# A fitted model's guesses for materials that may not exist (not first-principles results)

bilayer CdI2O6
functional: ML-r2SCAN+rVV10
remark: this method failed a lab check
work of separation: 0.79 J m⁻²

hexagonal lanthanum (P63/mmc), Zr at infinite dilution
functional: ML-r²SCAN
dissolution energy from the elemental solute: 0.6 eV

monoclinic CuHg8As8P7 (Cm)
functional: ML-HSE
predicted E_gap: 0.0 eV

Cs2LiCl3 (Pnma)
functional: ML-r2SCAN and r2SCAN+rVV10
static dielectric constant ε0: 5.8

Ti3Sb on InAlP2(001)
functional: ML-r²SCAN
interfacial energy: -0.4 J m⁻²

amorphous TiO2/Y2O3-doped SiO2 (9.4 mol% TiO2 and 4.7 mol% Y2O3)
functional: ML-r²SCAN
remark: a learned potential made the glass
form. energy: -3.0 eV atom⁻¹

Lu6Zr21C26 (Fm-3m)
functional: ML-r²SCAN
formation energy: -0.9 eV atom⁻¹

monolayer MoS2 on AuIn2(111)
functional: ML-r2SCAN+rVV10 with HSE06 band edges
remark: this method failed a lab check
n-type Schottky barrier: 0.4 eV

monoclinic K2Ge3Br8 (C2/m)
functional: ML-r²SCAN
predicted E_gap: 2.9 eV

orthorhombic Ca2CO4 (Pnma)
functional: ML-r²SCAN
predicted E_gap: 5.5 eV

LaPt2 on diamond(111)
functional: ML-r2SCAN with HSE06 band edges
remark: this method failed a lab check
n-type Schottky barrier: 4.0 eV

orthorhombic Mg4Ni2Bi3Se4 (Cmmm)
functional: ML-r2SCAN+rVV10
formation energy: -0.7 eV atom⁻¹

LaYO3(001) (Pnma)/ZnGa2O4(110) (Fd-3m) stack
functional: ML-r2SCAN+rVV10 with HSE06 band edges
barrier height for holes going from LaYO3 to ZnGa2O4: 0.4 eV

(11-20)-oriented rhombohedral PbV4Se8 surface (R3m)
functional: an ML model of the study of adsorption in HSE06 (starting from r2SCAN's structures)
energy of hydrogen adsorption with the Heyd–Scuseria–Ernzerhof (HSE06) functional: 0.1 eV

ZnSiO3 (R-3), Al on Zn's site
functional: ML-r2SCAN with HSE06 band edges
remark: further charges may be stable
ε(+/0) − Ev: 5.8 eV

double-layer NbTe2Br2
functional: ML-r2SCAN+rVV10
remark: this method failed a lab check
work of separation: 0.24 J m⁻²